Machine-learning estimates, not calculations

formula	theory	remark	ideal work of separation [J/m2]
P4/nmm LiOH(001)/Pmc21 ScAlN2(010) [wurtzite (10-10)] junction	estimated r²SCAN+rVV10	-	1.87
I41md NbP(001)/I41md TaP(001) junction	estimated r²SCAN+rVV10	-	6.73
Pnma HfSi(001)/Fm-3m RbCl(100) junction	estimated r²SCAN+rVV10	this method failed a lab check: work of separation	0.46
Pnma Ir3Si4(100)/P4/nmm PrOCl(001) junction	estimated r²SCAN+rVV10	this method failed a lab check: work of separation	0.46